Estimated by a model fitted to DFT

{"formula": "monoclinic zirconium(IV) oxide", "sg": "P2₁/c, monoclinic", "case": "(Ba_Zr–W_Zr) defect complex", "xc": "ML-HSE06", "complex binding energy (Ba_Zr⁺¹ + W_Zr⁺² ⇌ (Ba_Zr-W_Zr)⁺³, energy released on pairing) [eV]": -0.17}